Estimates, from a fitted model

Columns: ML-estimated shear modulus [GPa]; ML-estimated volume per atom [Å^3]
Dy0.4Nd0.6Sb = 37 30.5
tetragonal SmAu2Ge2 (No. 139) = 32 19.62
NbFeMo = 90 14.80
P0.2Au0.8 = 22 17.55
Ni2GeP2O7 = 56 11.20
Ba(HSe)2 = 9 24.0
cubic Ti0.02Ba0.98 (No. 229) = 5.4 62.1
K3Ba3AlAs4 = 14 33.3